Machine-learning estimates for real and hypothetical materials:

| compound | symmetry | functional | static dielectric constant |
|---|---|---|---|
| Ga2Sc2GeO8 | C2/m | ML-r²SCAN | 13.1 |
| BaH2AsO4·H2O | Pna21, no. 33 | ML-r²SCAN | 7.5 |
| CsRb3Ti3SnF20 | I4/m, no. 87 | ML-PBEsol+U | 7.7 |
| Mg2Cd2SiSn3As8 | P-1, no. 2 | ML-r²SCAN | 14.0 |
| H3C7INF | P-1, no. 2 | ML-r²SCAN | 4.34 |
| ordered Mg0.2Zn0.8O | I-4, no. 82 | ML-r²SCAN | 8.1 |
| FrTaTeO6 | P312, no. 149 | ML-r²SCAN | 10.2 |
| MgCdCoSbTe3 | P3, no. 143 | ML-r2SCAN and r2SCAN+rVV10 | 24.1 |
| Fr2LuF5 | Immm, no. 71 | ML-r2SCAN+U and HSE06 | 7.6 |
| Zn3P2O8 | P-4n2, no. 118 | ML-r²SCAN | 7.1 |
| SrCdO2 | Pnma, no. 62 | ML-r2SCAN0 | 13.9 |
| MgBeSb4 | F222, no. 22 | ML-r²SCAN | 17.7 |
| HfMoAsO6 | P42nm, no. 102 | ML-r2SCAN+U and HSE06 | 28.6 |
| TiPd2O6 | P42/mnm, no. 136 | ML-r2SCANh | 26.2 |
| antifluorite dicalcium silicide | - | ML-HSEsol | 16.3 |
| Mg3V2O5 | P3m1, no. 156 | ML-r2SCAN+U and HSE06 | 10.1 |